Estimates, from a fitted model

Columns: ML-estimated ε_∞; ML-estimated average atomic volume [Å³]; ML-estimated bulk modulus [gigapascals]
Rb0.7Cs0.3Br 2.44, 41, 14
Ba2CoSbO6 (space group I4/mmm) 4.65, 13.6, 130
P12Ru4S 15.7, 15.0, 170
Nd(AlO2)3 3.39, 10.7, 170
La2Mg5Se4S4 5.9, 23, 57
Cd0.97Cu0.03Se 6.2, 28, 52
BaMg3CN4 (space group I4_1/a) 4.17, 14.1, 79
Li9InGa3F21 1.97, 10.6, 51
SnP2O3Br8 3.47, 28, 11
Rb4Hf3P3Pd2Br15 4.15, 32, 15
Li4MgBr6 3.06, 23, 24
TlGaO2 4.57, 15.9, 67
Pb0.3Sn0.7Te 43.8, 32, 41
Cs3Mg5Ir2F21 2.13, 14.5, 43
K2CdPdSe3 5.3, 28, 24
SmCrTe3 14.7, 27, 56